ML estimates for real and hypothetical materials (not first-principles results):

With ML-r²SCAN, we obtain for Pd3Cu (1 1 2) [I4/mmm] an adsorption energy of F by r2SCAN of 0.20 eV.

With ML-HSE06, we obtain for La9Ag2Sb6Au3 [C2/m] an estimated band gap of 0.00 eV.